Estimated by a model fitted to DFT

ML-estimated HSE06 hybrid DFT gives La on Zr's site next to interstitial O in HfZrO4 (Pc) (an ordered alloy) a binding energy Eb (energy released on pairing) for (La(Zr)–O(i))^{••} from La(Zr)^{×} + O(i)^{••} of 0.87 eV. ML-predicted HSE06 hybrid DFT predicts that the As(O)–In(Hf) complex in monoclinic hafnium(IV) oxide has a binding energy Eb (energy released on pairing) for (As(O)–In(Hf))′′ from As(O)′ + In(Hf)′ of 0.17 eV. ML-predicted HSE06 hybrid DFT gives the Be(In)–N(i) complex in bixbyite diindium trioxide (Ia-3) a binding energy Eb (energy released on pairing) for (Be(In)–N(i))^{••} from Be(In)^{×} + N(i)^{••} of 2.28 eV. ML-HSE06 hybrid DFT predicts that the Cl(O)–Cl(O) complex in quartz-type germanium(IV) oxide has a binding energy Eb (energy released on pairing) for neutral defects of 0.51 eV. estimated HSE06 hybrid DFT gives the F(N)–Fe(B) complex in h-boron nitride (P6_3/mmc) a binding energy Eb (energy released on pairing) for (F(N)–Fe(B))^{×} from F(N)^{×} + Fe(B)^{×} of 3.22 eV. ML-estimated HSE06 hybrid DFT gives In on Ti's site next to Mg on Ti's site in tetragonal SrTiO3 (I4/mcm) a binding energy Eb (energy released on pairing) for (In(Ti)–Mg(Ti))′′′ from In(Ti)′ + Mg(Ti)′′ of -0.23 eV. estimated HSE06 hybrid DFT predicts that the Fe(i)–O(i) complex in β-trisilicon tetranitride (P6_3/m) has a binding energy Eb (energy released on pairing) for (Fe(i)–O(i))′ from Fe(i)^{•} + O(i)′′ of 2.15 eV. ML-predicted HSE06 hybrid DFT predicts that the S(Si)–Ti(Si) complex in elemental silicon (Si) has a binding energy Eb (energy released on pairing) for Fermi level at the conduction band minimum of 0.96 eV. surrogate HSE06 hybrid DFT gives the Sn(Al)–Sr(Al) complex in corundum (aluminum(III) oxide) a binding energy Eb (energy released on pairing) for (Sn(Al)–Sr(Al))^{•} from Sn(Al)^{•} + Sr(Al)^{×} of 0.31 eV. ML-HSE06 hybrid DFT predicts that Ga on Mg's site next to P on O's site in MgO (Fm-3m) has a binding energy Eb (energy released on pairing) for (Ga(Mg)–P(O))^{••••••} from Ga(Mg)^{•} + P(O)^{•••••} of -1.34 eV. ML-predicted HSE06 hybrid DFT gives the Ca(Sn)–K(Sn) complex in rutile tin(IV) oxide (P4_2/mnm) a binding energy Eb (energy released on pairing) for (Ca(Sn)–K(Sn))′′′′ from Ca(Sn)′′ + K(Sn)′′ of -0.69 eV. estimated HSE06 hybrid DFT gives the B(Si)–S(Si) complex in 4H-carborundum a binding energy Eb (energy released on pairing) for (B(Si)–S(Si))^{×} from B(Si)′ + S(Si)^{•} of 0.72 eV.